Output of a DFT surrogate for real and hypothetical materials (not calculations).

formula & space group & system & functional & result \\
\hline
Ga2Cu2I2Br3Cl3 & P2_1/c, monoclinic & - & ML-r2SCAN+rVV10 & predicted direct band gap with SOC 2.15 eV \\
Ce2CuSn6Au3 & P4/mmm, tetragonal & - & ML-r²SCAN & R_min at the reflectivity dip 56.0 % \\
strontium selenate (SrSeO4) & I4_1/a, tetragonal & - & ML-r²SCAN & vibrational contribution to the free energy at 100 K 67.4 meV per atom \\
Zn16Si7HgO40 & Cm, monoclinic & - & ML-r²SCAN & magnetic moment per atom 0.000 μB/atom \\
FeAlZn & I4mm & - & ML-r²SCAN & atomization energy per atom 3.26 eV per atom \\
CdMnBr4 & R-3m, rhombohedral & - & ML-r2SCAN+U+rVV10 shifted to the HSE06 gap & maximum theoretical PV efficiency for a 0.5-micrometer-thick absorber (direct absorption only) 0.0 % \\
HfSc3Ti2In8Ga4 & Pm & neutral Ga vacancy, Ga-rich & ML-r²SCAN & unrelaxed E_form 1.46 eV \\
lithium gallium disulfide (LiGaS2) & I-42d, tetragonal & 300 K & ML-r²SCAN & phonon frequency at which cumulative κ_lat reaches 50% of the total 53.5 cm^-1 \\
Ta2NbSeB8 & P6/mmm, hexagonal & - & ML-r²SCAN & imaginary part of the interband dielectric function at 1.25 eV 30.9 \\
La2AgSn & Pmma, orthorhombic & - & ML-r²SCAN & Debye velocity 1.89 km/s \\
InSbSe3 & Pnma, orthorhombic & - & ML-r2SCAN+rVV10 & vibrational contribution to the free energy at 298 K -50 meV per atom \\
C18H10As4 & C2/c, monoclinic & - & ML-r2SCAN + SOC & Eg (r2SCAN+SOC) 3.07 eV \\